orthorhombic CaRbN (No. 25) by ML-r²SCAN+rVV10 -> net magnetic moment μ 0.00 μ_B/atom